## Ga5C3P [P63mc], (10-10) surface
ML-r2SCAN results
ionization potential: 4.5 eV

## MnGe₂O₆(110) surface [P4₂/mnm]
ML-r²SCAN+U results
ionization potential: 7.7 eV